Machine-learning estimates, not calculations

ML-r2SCAN+rVV10 gives CaSO$_4$(001) (Cmcm) covered by Zr$_2$Se(010) (Pnnm) (remark: this method failed a lab check: work of separation) a work of interfacial separation of 0.76 J m-2.

ML-r2SCAN+rVV10 predicts that Co(0001) on B-ended MoB2(0001) (rhombohedral MoB2 structure) (remark: this method has passed no lab check, and failed one on pairs that react) has a work of separation (WoS) of 4.58 J m-2.

ML-r2SCAN+rVV10 predicts that Cu(110) (Fm$\bar{3}$m) covered by ScB$_2$(10$\bar{1}$1) (P6/mmm) has a work of interfacial separation of 3.11 J m-2.

ML-r2SCAN+rVV10 gives InGaAs$_2$(001) (P$\bar{4}$m2) [zincblende (100)] covered by BaSrTi$_2$O$_6$(110) (I4mm) [perovskite (100)] a work of interfacial separation of 1.36 J m-2.